# Estimates from a network trained on simulations (not first-principles results)

Cs3OsF7 in P4/mbm
functional: ML-r2SCAN meta-GGA
static dielectric constant: 7.1

Ga2SiTe in I-42d
functional: ML-r2SCAN and r2SCAN+rVV10
static dielectric constant: 14.7

Ge7O13 in P-1
functional: ML-r2SCAN+U and HSE06
static dielectric constant: 14.2

CsGdCdTe3 in Cmcm
functional: ML-r2SCAN+rVV10 and PBEsol
static dielectric constant: 12.6

LiBeSb in P63mc
functional: ML-r2SCAN and r2SCAN+rVV10
static dielectric constant: 16.6

AgScTeS in R3m
functional: ML-r2SCAN meta-GGA
static dielectric constant: 17.4

K2MoO4 in C2/m
functional: ML-r2SCAN meta-GGA
static dielectric constant: 6.6

SrCa2SnTe4 in P2/m
functional: ML-r2SCAN and r2SCAN+rVV10
static dielectric constant: 24.2

Mg2ScRuO6 in P21/c
functional: ML-r2SCAN and HSE06
static dielectric constant: 26.5

K3Ba2SrB3As6O24 in P-1
functional: ML-r2SCAN and PBEsol+U
static dielectric constant: 8.3

KBeGaCl4 in P21/m
functional: ML-r2SCAN and r2SCAN+rVV10
static dielectric constant: 12.0

Sr15Al2Ga3N15 in P63/m
functional: ML-r2SCAN meta-GGA
static dielectric constant: 14.7

HgMo4S8 in Cmc21
functional: ML-r2SCANh
static dielectric constant: 11.5

Zn4CoF11 in P-3m1
functional: ML-r2SCAN meta-GGA
static dielectric constant: 8.1

Sr4Lu6O13 in Iba2
functional: ML-r2SCAN meta-GGA
static dielectric constant: 15.3

Li2AlNi2BO7 in P2/m
functional: ML-r2SCAN+U and HSE06
static dielectric constant: 10.6

ordered Zr0.75Ti0.25As2S7 in Fm-3m
functional: ML-r2SCAN+U+rVV10
static dielectric constant: 10.5

Hg3WO6 in C2/m
functional: ML-r2SCAN meta-GGA
static dielectric constant: 17.7

Ag2MgGaF7 in Imma
functional: ML-r2SCAN meta-GGA
static dielectric constant: 9.4

Ba2Mg2Sb3 in C2/m
functional: ML-r2SCAN and r2SCAN+rVV10
static dielectric constant: 16.3

Ba3Er4O9 in R32
functional: ML-r2SCAN meta-GGA
static dielectric constant: 27.1

LaMgZnNbN4 in Cc
functional: ML-r2SCAN meta-GGA
static dielectric constant: 15.8

ThHf2SnO8 in I-42m
functional: ML-r2SCAN meta-GGA
static dielectric constant: 35.4

BaNi(WO4)2 in C2/m
functional: ML-r2SCAN+U and HSE06
static dielectric constant: 10.6